an ML model of a dielectric-dependent hybrid with spin–orbit coupling predicts that La0.5Bi0.5ScO3/LaAl0.25Sc0.75O3 on KNbO3(001) (remark: this method failed a lab check) has a band offset VBM(La₀.₅Bi₀.₅ScO₃) − VBM(LaAl₀.₂₅Sc₀.₇₅O₃) of 0.84 eV.
ML-DFT-r2SCAN gives Eu₂CuF₆ (Fm3̄m) a predicted energy gap of 0.00 eV.
ML-r²SCAN+rVV10 gives UTlAgSb₄As₃Se₄ (P4mm) a formation enthalpy of -0.37 eV per atom.
ML-DFT-r2SCAN gives glassy Al₂₇.₁Si₈.₁Ta₃.₅O₅₂.₇N₈.₆ (remark: a learned potential made the glass) a predicted bandgap with tail states of 3.38 eV.
ML-DFT-r2SCAN gives a neutral O vacancy in NaCa15I8Ta8O48 (P1) (O-rich) a ΔEf of 0.92 eV.
ML-DFT-r2SCAN gives V(Ni)[0] in NiAlON (P4/nmm) (Ni-rich chemical potentials) a ΔEf of 1.53 eV.
ML-r²SCAN+rVV10 with HSE06 band edges predicts that the monoclinic TaSb₂(101̄)/cubic C(100) interface (remark: this method failed a lab check) has an n-SBH of 4.13 eV.
an ML model of a learned potential predicts that glassy Y₁₄.₆Si₁₃.₄La₁₁.₅O₄₉.₆N₁₀.₉ has a ρ of 4.87 g/cm3.
ML-r²SCAN+rVV10 predicts that C₁₀Rb₁₀BCl₃CuF₄N₂S₂ (P1̄) has a formation enthalpy of -1.18 eV per atom.
ML-r²SCAN+rVV10 with HSE06 band edges gives the interface between CuZn(110) and LaScO₃(010) an n-SBH of 3.01 eV.
ML-r²SCAN+rVV10 with HSE06 band edges predicts that Al(001) on AlPO4(10−12) (berlinite structure) has an n-SBH of 2.32 eV.
ML-DFT-PBEsol gives SnMoO₃ (P2₁/c) a resistivity ρ at 300 K of 57 μΩ-cm.